These calculated values have been blurred a little, so none is exact.

System: substitutional P on the Si site complexed with substitutional Cl on the C site in 4H-silicon carbide (P6₃mc); functional: approximate HSE06 hybrid DFT; transition level ε(2+/+) measured down from the CBM: 0.9 eV.
Note on diffusion of the B_{C}-V_{C} complex in 3C-silicon carbide (q=+1): energy of the highest-lying transition state in which the impurity atom moves with approximate HSE06 hybrid DFT is about 3.97 eV.
In the approximate HSE06 hybrid DFT description of diffusion of the S_{O}-V_{O} complex in hexagonal lanthana (q=+2), the migration energy for two-dimensional diffusion in the (0 0 1) plane is about 1.37 eV.
[approximate r2SCAN meta-GGA] The mean segregation energy ΔE_seg per point defect for the Cu Σ5(210) grain boundary co-doped with one C atom in void 2 and one S atom in place of Cu at the roomy site is about -0.27 eV.
We report the approximate HSE06 hybrid DFT [0 1 0] migration barrier for Hf migration by the interstitial mechanism in InGaZnO4 (P2/m, ordered crystalline, charge +4) (remark: In r2SCAN a form with the displaced host atom further from the guest, or the host further rearranged, lies up to 0.9 eV below the lowest compact form) as about 1.1 eV.
The predicted band offset CBM(HfZrO₄) − CBM(ZrO₂) for a triclinic HfZrO₄(001) [baddeleyite (001)]/ferroelectric orthorhombic ZrO₂(100) heterostructure, using approximate r²SCAN+rVV10 with HSE06 band edges, is about -0.1 eV.
The approximate r2SCAN meta-GGA functional places the mean segregation energy ΔE_seg per point defect for a Σ = 13 (320) boundary in tungsten with two atoms missing (one from the expanded site, one from the compressed site) at about -3.56 eV.
Note that the approximate HSE06 hybrid DFT donor ionization energy (+/0) for an In vacancy in bixbyite indium(III) oxide (Ia-3) (remark: the host may rearrange around v_In(+1)) is about 1.96 eV.
The predicted conduction-edge offset (Al₂Be₂O₅ minus 4H-SiC) for 4H-SiC with an Al₂Be₂O₅ overlayer (remark: a learned potential made the glass; this method failed a lab check: barrier for electrons), using approximate r²SCAN with hybrid band edges, is about 1.40 eV.
In this work, the band offset CBM(Ge) − CBM(Si) for the junction formed by a layer of Ge on (110)-oriented Si at the approximate r2SCAN meta-GGA level is 0.13 eV.
